A fitted model's guesses for real and hypothetical materials.

crystal; space group; case; method; remark; result
CaTi3(BO3)4; Pmna; -; ML-r2SCAN+U; -; K0 154 GPa
Sr; P63/mmc, hexagonal; Mn at infinite dilution; ML-DFT-r2SCAN; -; solution energy relative to the elemental solute 0.94 eV
NbV2S; Cmcm; -; ML-DFT-r2SCAN; -; E_f -0.65 eV/atom
CsHF; I4/mmm; (100) surface; ML-r2SCAN+rVV10; -; E_vac − E_VBM 5.37 eV
Cs2TlPaF8; I-4m2; -; ML-DFT-HSE06; -; predicted energy gap 5.15 eV
Ga2MgS4; Pc, monoclinic; -; ML-DFT-r2SCAN; without LO-TO splitting; ω_max(Γ) 399 cm-1
Ce6O12W; Pbcm, orthorhombic; neutral O vacancy, O-rich; ML-DFT-r2SCAN; -; E_form 5.76 eV
AuW/a-Al2O3 gate stack; -; -; ML-DFT-r2SCAN; "a learned potential made the glass; this method failed a lab check"; effective work function of the metal on the dielectric 4.56 eV
Au2TiTe3; C2/m; (010) surface; ML-r2SCAN+rVV10; -; surface energy γ 0.44 J/m2
Cl6CsRb5; C2/m, monoclinic; -; ML-r2SCAN+rVV10; -; conduction-band effective mass 0.42 mₑ
Sr2ZrTiBi4Pd4; I-42d; -; ML-DFT-r2SCAN; -; modulus of elasticity in shear 28.3 GPa
Ag2Eu3Zn; Cmmm, orthorhombic; -; ML-DFT-r2SCAN; -; predicted energy gap 0.00 eV